A machine-learned model estimated all of the following values to approximate the stated functional; they are not calculations or measurements. Some random noise has been added.

Surrogate HSE06 | substitutional O on the As site paired with substitutional Au on the Ga site in zinc-blende gallium arsenide | binding energy E_b (neutral defects, isolated defects minus complex) | 1.81 eV
Question: For the Ta(Hf)–O(i) complex in ordered Hf0.5Zr0.5O2 (Pc, ordered alloy), what is the binding energy of the complex (neutral pair from neutral constituents, positive means attraction) in surrogate HSE06? Answer: 3.4 eV.
Modelling a vacancy of S next to interstitial Na in 2H-MoS2 (P63/mmc) with surrogate HSE06, one finds that the association energy (positive if bound) for neutral pair from neutral constituents is 1.88 eV.
For a system consisting of the Ru_{Si}-Ptᵢ associate in 3C-SiC (F4̄3m, No. 216), the surrogate HSE06 association energy (energy cost of separating the pair) for neutral defects is 2.4 eV.
